Estimates from a network trained on simulations for materials that may not exist.

ML-r²SCAN+rVV10 predicts that SiLi2O6H12F6 (C2/m) has a hole effective mass of 16.4 m_e.